{"formula": "monoclinic Mg2Zn2TeS3", "sg": "C2, no. 5", "xc": "ML-HSEsol", "remark": "without LO-TO splitting", "highest optical phonon frequency at Γ [cm^-1]": 348}
{"formula": "tetragonal LiMn3Sn3H3O8", "sg": "P4mm, no. 99", "xc": "ML-r2SCAN+rVV10", "electron band mass [mₑ]": 0.54}
{"formula": "Ta26.5La2.9O70.6 glass", "xc": "ML-r2SCAN+rVV10", "remark": "a learned potential made the glass", "density ρ [g/cm^3]": 7.44}
{"formula": "trigonal Mg3ZnCuS5", "sg": "P312, no. 149", "xc": "ML-hybrid DFT (HSE06)", "estimated energy band gap [eV]": 0.08}
{"formula": "cubic CrMg31N32", "sg": "Pm-3m, no. 221", "xc": "ML-DFT (r2SCAN)", "estimated energy band gap [eV]": 0.00}
{"formula": "Cd (10-10)/GeS monolayer junction", "xc": "ML-r2SCAN+rVV10 with HSE06 band edges", "remark": "this method failed a lab check", "electron injection barrier [eV]": 0.84}
{"formula": "amorphous SiO2/HfO2 with an oxide layer of 75% Th and 25% La", "xc": "ML-DFT (r2SCAN)", "remark": "a learned potential made the glass; this method failed a lab check; the HfO2 is largely crystalline", "threshold voltage shift [V]": -0.457}
{"formula": "rhombohedral HgCd3Nb4O14(01-18) surface", "sg": "R-3m, no. 166", "xc": "ML-DFT (r2SCAN)", "surface energy γ [J m-2]": 1.08}
{"formula": "La2Sc2Zn3CuSn", "sg": "P21/m", "xc": "ML-DFT (r2SCAN)", "bulk elastic modulus [GPa]": 66}
{"formula": "glassy NbZr (atomic ratio Nb:Zr = 84:16)", "xc": "ML-DFT (r2SCAN)", "remark": "a learned potential made the glass", "density ρ [g/cm^3]": 7.94}
{"formula": "crystalline TaYN2 on amorphous ZrO2", "xc": "ML-DFT (r2SCAN)", "remark": "a learned potential made the glass", "ideal work of separation with unrelaxed surfaces [J m-2]": 2.51}
{"formula": "monoclinic GeZn2(PO4)2", "sg": "P2_1/c, no. 14", "case": "antisite Ge on the Zn sublattice (GeZn)", "xc": "ML-DD-RSH-CAM", "remark": "further charges may be stable", "(+/0) charge transition level above the VBM [eV]": 3.55}
{"formula": "triclinic Zr2Mn2AlB3O12", "sg": "P-1, no. 2", "xc": "ML-r2SCAN+U", "formation energy per atom [eV/atom]": -2.99}
{"formula": "SnSiSbTe glass (atomic ratio Sn:Si:Sb:Te = 14:31:14:41)", "xc": "ML-r2SCAN+rVV10", "remark": "a learned potential made the glass", "density ρ [g/cm^3]": 4.99}
{"formula": "monoclinic Tl3TeF7", "sg": "Cm, no. 8", "xc": "ML-r2SCAN+U", "electron band mass [mₑ]": 0.92}
{"formula": "SbTi on amorphous Al2O3 with 7 O/nm² between them", "xc": "ML-DFT (r2SCAN)", "remark": "a learned potential made the glass; this method failed a lab check", "eWF [eV]": 4.62}
{"formula": "monoclinic MgSi2Se5(110) surface", "sg": "C2/c, no. 15", "case": "from the bulk band edges", "xc": "ML-hybrid DFT (HSE06)", "E_vac − E_VBM [eV]": 6.56}
{"formula": "Ga (010)/SnSe2 monolayer junction", "xc": "ML-r2SCAN+rVV10 with HSE06 band edges", "remark": "this method failed a lab check", "electron injection barrier [eV]": 0.37}
{"formula": "β-Al0.25In0.5Ga1.25O3/β-AlIn0.25Ga0.75O3 heterojunction (substrate: β-Al0.75Ga1.25O3(−201))", "xc": "an ML model of a dielectric-dependent hybrid with spin–orbit coupling", "remark": "this method failed a lab check", "conduction band offset E_c(β-AlIn0.25Ga0.75O3) − E_c(β-Al0.25In0.5Ga1.25O3) [eV]": 0.73}
{"formula": "crystalline TaHfC2/a-HfSiO4", "xc": "ML-DFT (r2SCAN)", "remark": "a learned potential made the glass; this method failed a lab check", "eWF [eV]": 4.18}
{"formula": "IrO2 (110)/WSi2N4 monolayer junction", "xc": "ML-r2SCAN+rVV10", "work of separation without relaxation [J m-2]": 0.55}
{"formula": "I4/mcm Ir3Si(001) on Fd-3m C(100)", "xc": "ML-r2SCAN+rVV10", "remark": "this method failed a lab check", "separation work [J m-2]": 5.49}
{"formula": "Ba2As2Se5", "sg": "P21", "case": "Sn on Se's site", "xc": "ML-DD-RSH-CAM", "remark": "further charges may be stable", "(+/0) charge transition level above the VBM [eV]": 1.04}
{"formula": "monoclinic MgZnTe2", "sg": "Cm, no. 8", "case": "Te vacancy defect (VTe), in the growth limit that most favours this defect", "xc": "ML-r2SCAN+rVV10 with HSE06 band edges", "remark": "further charges may be stable", "defect formation energy E^f for a mid-gap Fermi level [eV]": 2.54}